Bi(PO3)3 (space group P2_1/c) | ML-DFT-r2SCAN | electron effective mass m*: 1.93 m0
Sc2ZrSnO6 (space group P1), carriers: electrons | ML-HSE06 with spin-orbit coupling where it matters, over all directions | electron effective mass m*: 1.49 m0